Surrogate-model predictions

surrogate r2SCAN+rVV10 predicts that Pm3̄m TmIn₃(100) on R3̄m NaTlO₂(101̄4) (remark: this method failed a lab check: work of separation) has a work of separation of 1.9 J/m².
surrogate r2SCAN+rVV10 gives Pm-3m YPd3(111) on I4/mmm SnF4(001) (remark: this method failed a lab check: work of separation) a work of separation of 0.95 J/m².
surrogate r2SCAN+rVV10 gives AgMg(110)/Ti-terminated 312 MAX-type Ti₃SiC₂(0001) (remark: this method has passed no lab check, and failed one on pairs that react) a work of separation of 3.04 J/m².
surrogate r2SCAN+rVV10 predicts that P6₃/mmc La(0001) on P3₁21 IrGe₄(101̄1) has a work of separation of 2.87 J/m².
surrogate r2SCAN+rVV10 gives P42/mnm MoO2(001) on I4/mcm Mo5Si3(100) a work of separation of 3.04 J/m².
surrogate r2SCAN+rVV10 predicts that CuAu(101) on Ga2O3(0001) (corundum structure) (remark: this method failed a lab check: a work of adhesion's change between two substrates) has a work of separation of 1.16 J/m².
surrogate r2SCAN+rVV10 predicts that P-4m2 HgCdTe2(001) [zincblende (100)] on Fm-3m NaBr(100) has a work of separation of 0.21 J/m².
surrogate r2SCAN+rVV10 gives F4̄3m CdS(100) on Fm3̄m SrS(100) a work of separation of 0.8 J/m².
surrogate r2SCAN+rVV10 predicts that R3̄c GaF₃(101̄4) on Fm3̄m NiO(100) has a work of separation of 0.93 J/m².
surrogate r2SCAN+rVV10 predicts that Fm3̄m TaN(100) on P6₃/mmc Ti₂InN(0001) has a work of separation of 4.24 J/m².
surrogate r2SCAN+rVV10 gives Fm-3m NbC(100) on Fm-3m Tl2PtCl6(100) (remark: this method failed a lab check: work of separation) a work of separation of 0.51 J/m².
surrogate r2SCAN+rVV10 gives Pbam Y4C5(100) on Fm-3m ErAs(100) a work of separation of 1.08 J/m².
surrogate r2SCAN+rVV10 gives R3̄m KLuS₂(0001) on F4̄3m ZnS(111)A a work of separation of 0.4 J/m².
surrogate r2SCAN+rVV10 predicts that Pt₃Sn(111)/CuAl2-type Ta₂Si(112) (remark: this method has passed no lab check, and failed one on pairs that react) has a work of separation of 3.87 J/m².
surrogate r2SCAN+rVV10 gives Pnma MoGe2(100) on P21/c XeF3(10-1) (remark: this method failed a lab check: work of separation) a work of separation of 2.69 J/m².
surrogate r2SCAN+rVV10 gives Cmcm HfGe₂(010) on P3̄m1 Sb₂Te(0001) a work of separation of 1.07 J/m².
surrogate r2SCAN+rVV10 gives I-43d Th3P4(110) on C2/m As2Te3(201) a work of separation of 1.02 J/m².
surrogate r2SCAN+rVV10 gives Ccce AuSn₄(010) on P6̄m2 MoC(101̄0) a work of separation of 2.02 J/m².
surrogate r2SCAN+rVV10 predicts that Cmcm Hf3AlN(010) on Fm-3m Co2FeAl(110) has a work of separation of 4.18 J/m².
surrogate r2SCAN+rVV10 predicts that Pm-3m HoTl(111) on Pm-3m HfRu(111) has a work of separation of 3.49 J/m².
surrogate r2SCAN+rVV10 gives P6₃/mmc Zr(0001) on P4/nmm BaHI(001) (remark: this method failed a lab check: work of separation) a work of separation of 0.73 J/m².
surrogate r2SCAN+rVV10 predicts that Pnma Cr3C2(001) on P-6m2 MoP(0001) has a work of separation of 5.46 J/m².
surrogate r2SCAN+rVV10 predicts that Fm3̄m SrS(100) on Fddd SrN₆(001) has a work of separation of 0.36 J/m².
surrogate r2SCAN+rVV10 predicts that Cmcm Ca3VN3(010) on P63/mmc LiNbO2(0001) has a work of separation of 1.36 J/m².